formula  space group  system  functional  remark  result
K₄Zr₃HgF₁₈  I4₁/amd  -  ML-r2SCAN  -  estimated band gap 4.68 eV
Zn₀.₅₆₂₅Cd₀.₄₃₇₅S₀.₅₆₂₅Te₀.₄₃₇₅/Al₀.₇₅In₀.₂₅As heterojunction, strained to InP (001)  -  -  ML-HSE06 + spin-orbit coupling  this method failed a lab check  E_c(In₀.₂₅Al₀.₇₅As) - E_c(Zn₀.₅₆₂₅Cd₀.₄₃₇₅S₀.₅₆₂₅Te₀.₄₃₇₅) 0.38 eV
Ba₂ScTaO₆  P4̄  at 300 K  ML-r2SCAN  -  κ_L (isotopically pure) 4.6 W/m-K
K₂Rb₂Cr₄HgS₂O₂₁  Cmm2  -  ML-HSE06  -  estimated band gap 3.75 eV
ErAg2SbS5  P1  -  ML-r2SCAN+rVV10  without LO-TO splitting  top zone-centre optical mode 359 1/cm
Mn₅Cu₅Te₄O₂₀  Pnma  -  ML-r2SCAN+U  -  electron effective mass m* 4.2 m0
Ba₂GaGe₇IrPd₇  Pm  -  ML-r2SCAN  -  unscreened plasma frequency 3.77 eV
Cr₄NiS₈  P6₃/mmc  -  ML-PBEsol  -  electrical resistivity at 300 K 146 μΩ cm
BaMgS₂  P4/nmm  -  ML-r2SCAN+rVV10  -  B_0 51.7 GPa
BaSrAl₃Cu₃Sb₃O₁₇  P2₁/c  (001)-oriented surface  ML-r2SCAN  -  ionization potential 5.15 eV
film of Cu₃Au(111) on BaSO₄(001) (baryte structure)  -  -  ML-r2SCAN+rVV10  this method failed a lab check  W_sep 0.45 J/m²
amorphous SiO2/HfO2 with an oxide layer of 75% Ca and 25% Mo  -  -  ML-r2SCAN  a learned potential made the glass; this method failed a lab check; the HfO2 is largely crystalline  ΔVt -0.673 V
melt-quenched amorphous Si₇₆Sb₁₅As₉  -  -  ML-HSE06  a learned potential made the glass  estimated band gap excluding tail states 1.79 eV
Mn₄Fe₃S₇  Pmmn  (010)-oriented surface  ML-r2SCAN  -  H adsorption energy (r2SCAN) 0.48 eV
amorphous Bi36Sn35In29 oxide  -  -  ML-r2SCAN+rVV10  a learned potential made the glass  formation energy -1.66 eV atom⁻¹
BaCu₄Ge₂  P4₂/mnm  (211)-oriented surface  ML-r2SCAN  -  H adsorption energy (r2SCAN) -0.40 eV
melt-quenched amorphous Se₇₃Si₂₀Ga₇  -  -  ML-r2SCAN+D3  a learned potential made the glass  estimated band gap excluding tail states 1.86 eV
CsTbSiS₄  P2₁2₁2₁  interstitial cesium (Csᵢ) diffusion, ion charge: 1, path: the easiest  ML-HSE06 on a learned potential's paths  -  diffusion barrier 0.27 eV
N₄C₃  R3̄m  -  ML-HSE06  -  total (electronic + ionic) dielectric constant 3.89
Al₀.₁₈₇₅Ga₀.₈₁₂₅As₀.₉₃₇₅Sb₀.₀₆₂₅/Si₀.₉₀₆₂₅Ge₀.₀₆₂₅Sn₀.₀₃₁₂₅ heterojunction, strained to Ge (001)  -  -  ML-HSE06 + spin-orbit coupling  this method failed a lab check  E_v(Al₀.₁₈₇₅Ga₀.₈₁₂₅As₀.₉₃₇₅Sb₀.₀₆₂₅) - E_v(Si₀.₉₀₆₂₅Ge₀.₀₆₂₅Sn₀.₀₃₁₂₅) -0.01 eV
Na₀.₅K₀.₅TaO₃/PbSn₀.₇₅Hf₀.₂₅O₃ heterojunction, strained to Ca₀.₅Pb₀.₅HfO₃ (001)  -  -  an ML model of a dielectric-dependent hybrid + spin-orbit coupling  this method failed a lab check  E_c(PbHf₀.₂₅Sn₀.₇₅O₃) - E_c(K₀.₅Na₀.₅TaO₃) 0.34 eV
amorphous Si63Y15B13Al9 oxide  -  -  ML-r2SCAN+rVV10  a learned potential made the glass  formation energy -3.06 eV atom⁻¹
Li₆BaMg₃P₂N₈  P3̄m1  -  ML-r2SCAN  -  ε_∞ (r2SCAN) 4.53
Si2GeAu2  P-3  -  ML-r2SCAN  -  estimated band gap 0.00 eV